Within ML-r2SCAN, orthorhombic PdNi3Na2S4 (space group C222) is found to have an incompressibility of 55 GPa.